Machine-learning estimates, not calculations

GaN, hafnium substitutional on gallium next to an indium substitutional on gallium
functional: ML-predicted HSE06
complex binding energy for (Hf_Ga–In_Ga) (q = +1) from Hf_Ga (q = +1) + In_Ga (q = 0) (> 0 is attractive): 0.02 eV

β-Ga2O3 (C2/m), tin substitutional on gallium next to the lithium interstitial
functional: ML-HSE06
complex binding energy for Fermi energy at mid-gap (> 0 is attractive): -0.39 eV

sphalerite (ZnS), gallium substitutional on zinc next to a phosphorus substitutional on sulfur
functional: estimated HSE06
complex binding energy for neutral pair from neutral constituents (> 0 is attractive): 3.46 eV

2H-MoS2 (P63/mmc), Zr on Mo's site next to interstitial C
functional: ML-estimated HSE06
complex binding energy for (Zr_Mo–C_i) (q = 0) from Zr_Mo (q = -2) + C_i (q = +2) (> 0 is attractive): 2.11 eV

CuAu-I ordered InGaAs2 (P-4m2), Ge on Ga's site next to a vacancy of As, an ordered alloy
functional: ML-estimated HSE06
complex binding energy for Fermi energy at the conduction band edge (> 0 is attractive): 0.22 eV

monoclinic ZrO2, tungsten substitutional on zirconium next to the hydrogen interstitial
functional: ML-HSE06
complex binding energy for (W_Zr–H_i) (q = -3) from W_Zr (q = -1) + H_i (q = -1) + e⁻ (> 0 is attractive): 0.11 eV

MgO, carbon interstitial next to the chromium interstitial
functional: estimated HSE06
complex binding energy for (C_i–Cr_i) (q = -1) from C_i (q = -1) + Cr_i (q = 0) (> 0 is attractive): 1.86 eV

zinc-blende CdTe (F-43m), Zr on Cd's site next to interstitial vanadium (V, which isn't a vacancy)
functional: ML-estimated HSE06
complex binding energy for Fermi energy at the conduction band edge (> 0 is attractive): 0.48 eV